| crystal | theory | remark | electron Schottky barrier [eV] |
|---|---|---|---|
| monolayer ZrS2 on Au(111) | ML-r2SCAN+rVV10 with HSE06 band edges | this method failed a lab check | 0.3 |
| ML BiOCl/HfSiS interface | ML-r2SCAN+rVV10 with HSE06 band edges | this method failed a lab check | 0.1 |